Rough figures, taken from calculations and perturbed at random.

The work of separation (WoS) for trigonal AgScSe2(0001) covered by cubic YPd3(100) (remark: this method failed a lab check: work of separation), according to approximate r2SCAN+rVV10, is about 1.23 J/m^2.
As for cubic ZrO2(111) covered by bcc Mo(110) (remark: this method failed a lab check: work of separation), the work of separation (WoS) with approximate r2SCAN+rVV10 comes out at 1.70 J/m^2.
In approximate r2SCAN+rVV10, the work of separation (WoS) associated with Pm-3m HoRh(110) on I4/mmm In(101) is about 2.1 J/m^2.
Using approximate r2SCAN+rVV10, we find that the work of separation (WoS) for α-CdP2(100) covered by orthorhombic SrCO3(100) is about 0.24 J/m^2.
